# A fitted model's guesses for possibly hypothetical materials (not simulated directly)

We ran ML-DFT-r2SCAN on LaPd3Ge (space group Cmcm) and found that its shear modulus is 29.8 GPa.
When La4Sc3 (space group R-3m) is calculated with ML-DFT-r2SCAN, the shear modulus is 19.6 GPa.
We ran ML-DFT-r2SCAN on In3Zn3B (space group Pm) and found that its shear modulus is 21.7 GPa.
We ran ML-DFT-r2SCAN on Mn4BiTe4 (space group I-4) and found that its shear modulus is 7.9 GPa.
When MgBe2Fe6As6 (space group P-1) is calculated with ML-r2SCAN+rVV10, the shear modulus is 44.3 GPa.
We ran ML-DFT-PBEsol on V3S (space group Pm-3n) and found that its shear modulus is 124 GPa.
We ran ML-DFT-r2SCAN on W2CoNiP4 (space group P-3m1) and found that its shear modulus is 128 GPa.
When MnCo3B2 (space group C2) is calculated with ML-DFT-r2SCAN, the shear modulus is 120 GPa.
We ran ML-DFT-r2SCAN on Al3TcN4 (space group I-43m) and found that its shear modulus is 168 GPa.
We ran ML-DFT-PBEsol on NbRhAs (space group Pnma) and found that its shear modulus is 74 GPa.
When La2NiHfO6 (space group P21/c) is calculated with ML-r2SCAN+U+rVV10, the shear modulus is 76 GPa.
When Hf5Ta2Mn3Zn10 (space group I4/mmm) is calculated with ML-DFT-r2SCAN, the shear modulus is 62 GPa.
When OsTeBa (space group P21/c) is calculated with ML-DFT-r2SCAN, the shear modulus is 18.7 GPa.
When Hf4Ni3Pd (space group Pmm2) is calculated with ML-DFT-r2SCAN, the shear modulus is 39.4 GPa.
When BaPt2Si2 (space group I4/mmm) is calculated with ML-DFT-r2SCAN, the shear modulus is 31.0 GPa.
We ran ML-DFT-r2SCAN on Cd3Cu2O4Br2 (space group Pmma) and found that its shear modulus is 23.8 GPa.
We ran ML-DFT-r2SCAN on Ho2NiSb (space group P-3m1) and found that its shear modulus is 35.1 GPa.
We ran ML-DFT-r2SCAN on ordered Ta0.0625Nb0.9375B (space group Cmm2) and found that its shear modulus is 207 GPa.
When Y4HfSe5 (space group Immm) is calculated with ML-DFT-r2SCAN, the shear modulus is 36.3 GPa.
When Sr3Tc2O7 (space group I4/mmm) is calculated with ML-DFT-r2SCAN, the shear modulus is 83 GPa.
We ran ML-DFT-r2SCAN on Hf2Zr3BRh3 (space group P3m1) and found that its shear modulus is 44.9 GPa.
We ran ML-DFT-r2SCAN on SrIrSiN (space group P4/nmm) and found that its shear modulus is 69 GPa.
We ran ML-DFT-r2SCAN on MgHf2Rh (space group P4mm) and found that its shear modulus is 56 GPa.
We ran ML-DFT-r2SCAN on AgPtIn3Pb (space group P4/nmm) and found that its shear modulus is 19.0 GPa.